Sr2B6O11 in P-1, (10-1) surface by ML-r²SCAN+rVV10 -> ionization potential 6.29 eV
Nd2WO6 in P2_12_12_1 by ML-HSE (remark: without LO-TO splitting) -> ω_max(Γ) 869 cm^-1
glassy Ge–Al–O–N (27.7 at.% Ge, 7.4 at.% Al, 61.7 at.% O and 3.2 at.% N) by ML-r²SCAN+rVV10 (remark: a learned potential made the glass) -> mass density (ρ) 3.74 g/cm3
Mg3Be8Hg4Te15 in P-4m2, temperature: 300 by ML-r²SCAN+rVV10 -> directionally averaged lattice thermal conductivity κl at 300 K for a monoisotopic composition (Peierls–Boltzmann equation, r2SCAN) 2.35 W/m-K
Mg(0001)/SiC(11−20) (4H structure) interface by ML-r²SCAN+rVV10 with HSE06 band edges -> electron barrier height 1.48 eV
glassy GeTeS (atomic ratio Ge:Te:S = 31:10:59) by ML-r²SCAN+rVV10 (remark: a learned potential made the glass) -> formation energy -0.23 eV atom⁻¹
Ga2TcNi5Pd3 in P1 by ML-r²SCAN -> compression modulus 199 GPa
R-3m Bi2Te2Se(0001) on Pm-3m BaSnO3(100) by ML-r²SCAN+rVV10 (remark: this method failed a lab check) -> work of separation W_sep 0.43 J m-2
CdTe2S bilayer by ML-r²SCAN+rVV10 (remark: this method failed a lab check) -> ideal work of separation 0.401 J m-2
monolayer WSSe (Se side down) on PdTe2 by ML-r²SCAN+rVV10 with HSE06 band edges (remark: this method failed a lab check) -> electron barrier height 1.37 eV
(011)-oriented Ag2MgGa2S5 surface in C222_1 by ML-r²SCAN -> ionization potential 6.06 eV
Pna21 MgGeN2(100) on I-43d Bi4Ge3O12(110) by ML-r²SCAN+rVV10 with HSE06 band edges -> valence band step from the substrate to the film 0.86 eV
Fr6Co2AgF18 in Pbca by ML-r²SCAN+U -> E_f -2.31 eV atom⁻¹
β-Ag2MoO4(111) deposited on CsCl-type TlCl(100) by ML-r²SCAN+rVV10 with HSE06 band edges -> valence band step from the substrate to the film -0.21 eV
Mg3GaN3 in P63/m, Mg on Ga's site by ML-HSE (remark: further charges may be stable) -> (0/-) level relative to the valence band maximum 0.51 eV
CoNiAl3 in Imma by ML-r²SCAN -> E_f -0.49 eV atom⁻¹